Machine-learning estimates, not calculations

{"formula": "hexagonal lanthanum sesquioxide", "sg": "#164", "case": "substitutional Ca on the La site next to Ni in an interstitial position", "xc": "ML-predicted DFT-HSE06", "remark": "shallow levels aren't counted", "transition level above valence band (-2/-3) [eV]": 5.21}
{"formula": "zinc-blende ZnTe", "case": "Sr–vacancy pair moving on the Zn sublattice, -2 charge state", "xc": "surrogate DFT-r2SCAN", "migration barrier [eV]": 1.76}
{"formula": "wurtzite GaN", "sg": "P63mc", "case": "vacancy of Ga next to a vacancy of Ga", "xc": "surrogate DFT-HSE06", "binding energy (positive if they attract) (Fermi level at mid-gap) [eV]": 0.86}
{"formula": "HfO2", "sg": "Pca21", "case": "F on O's site next to interstitial Cr", "xc": "surrogate DFT-HSE06", "binding energy (positive if they attract) (F_O(+1) + Cr_i(+3) → F_O–Cr_i(+4)) [eV]": -0.49}
{"formula": "C-type yttrium sesquioxide", "case": "substitutional Ta on the Y site next to substitutional Zn on the Y site", "xc": "estimated DFT-HSE06", "binding energy (positive if they attract) (Ta_Y(+1) + Zn_Y(-1) → Ta_Y–Zn_Y(0)) [eV]": 0.66}
{"formula": "rutile germanium(IV) oxide", "case": "substitutional Al on the Ge site next to substitutional S on the O site", "xc": "surrogate DFT-HSE06", "binding energy (positive if they attract) (Fermi level at the conduction band's bottom) [eV]": -0.03}
{"formula": "theta-aluminum(III) oxide", "case": "Cl in an interstitial position next to vanadium in an interstitial position", "xc": "surrogate DFT-HSE06", "remark": "shallow levels aren't counted", "transition level above valence band (+3/+2) [eV]": 1.04}
{"formula": "3C-carborundum", "case": "substitutional Ba on the Si site next to substitutional Ge on the Si site", "xc": "ML-DFT-HSE06", "binding energy (positive if they attract) (Ba_Si(0) + Ge_Si(0) → Ba_Si–Ge_Si(0)) [eV]": 0.07}
{"formula": "bixbyite diindium trioxide", "case": "substitutional C on the In site next to substitutional N on the O site", "xc": "surrogate DFT-HSE06", "binding energy (positive if they attract) (C_In(+1) + N_O(+4) → C_In–N_O(+5)) [eV]": 1.36}
{"formula": "β-Ga2O3", "sg": "C2/m", "case": "S on O's site next to interstitial Ni", "xc": "estimated DFT-HSE06", "binding energy (positive if they attract) (S_O(+2) + Ni_i(+2) → S_O–Ni_i(+4)) [eV]": -0.86}
{"formula": "magnesium monoxide", "sg": "#225", "case": "substitutional La on the Mg site next to a missing O atom", "xc": "surrogate DFT-HSE06", "remark": "shallow levels aren't counted", "transition level above valence band (+2/+1) [eV]": 3.18}
{"formula": "HfSiO4", "sg": "I41/amd", "case": "Mn migration by the interstitial mechanism, zircon-type, charge +2", "xc": "ML-predicted DFT-r2SCAN", "migration barrier [eV]": 0.33}
{"formula": "h-BN", "sg": "P63/mmc", "case": "Al on B's site next to Sr on B's site", "xc": "ML-predicted DFT-HSE06", "remark": "shallow levels aren't counted", "transition level above valence band (0/-1) [eV]": 2.5}
{"formula": "c-elemental silicon", "case": "C in an interstitial position next to Cl in an interstitial position", "xc": "surrogate DFT-HSE06", "remark": "shallow levels aren't counted", "transition level below conduction band (+1/0) [eV]": 0.68}
{"formula": "zinc-blende gallium monoarsenide", "case": "interstitial Ta (Taᵢ) diffusion, +2 charge state", "xc": "ML-predicted DFT-HSE06", "migration barrier [eV]": 1.96}
{"formula": "β-trisilicon tetranitride", "case": "substitutional Ti on the Si site next to substitutional Y on the Si site", "xc": "estimated DFT-HSE06", "binding energy (positive if they attract) (Ti_Si(0) + Y_Si(-1) → Ti_Si–Y_Si(-1)) [eV]": 0.14}
{"formula": "wurtzite zinc monoxide", "sg": "#186", "case": "substitutional F on the O site next to Zn on the O site", "xc": "estimated DFT-HSE06", "remark": "shallow levels aren't counted", "transition level above valence band (+5/+3) [eV]": 0.48}
{"formula": "diamond-cubic Ge", "sg": "Fd-3m", "case": "Al on Ge's site next to interstitial K", "xc": "ML-estimated DFT-HSE06", "binding energy (positive if they attract) (between neutral defects) [eV]": 1.16}
{"formula": "low quartz (silicon(IV) oxide)", "case": "missing Si atom next to Na in an interstitial position", "xc": "ML-predicted DFT-HSE06", "remark": "shallow levels aren't counted", "transition level above valence band (-1/-2) [eV]": 4.41}
{"formula": "hafnium zirconate", "sg": "#7", "case": "substitutional P on the O site next to Li in an interstitial position, ordered alloy", "xc": "ML-estimated DFT-HSE06", "binding energy (positive if they attract) (Fermi level at mid-gap) [eV]": 0.4}
{"formula": "fcc platinum", "case": "In–vacancy pair moving on the Pt sublattice", "xc": "ML-DFT-r2SCAN", "migration barrier [eV]": 1.68}
{"formula": "indium gallium zinc oxide", "sg": "#10", "case": "substitutional Sr on the In site next to Be in an interstitial position, ordered alloy", "xc": "ML-predicted DFT-HSE06", "binding energy (positive if they attract) (Fermi level at the valence band's top) [eV]": 0.34}
{"formula": "C", "sg": "Fd-3m", "case": "In on C's site next to In on C's site", "xc": "ML-DFT-HSE06", "remark": "shallow levels aren't counted", "transition level below conduction band (+2/+1) [eV]": 4.93}
{"formula": "zinc-blende InP", "sg": "F-43m", "case": "Cu on In's site next to Na on In's site", "xc": "ML-estimated DFT-HSE06", "binding energy (positive if they attract) (Cu_In(-1) + Na_In(-1) → Cu_In–Na_In(-2)) [eV]": 0.32}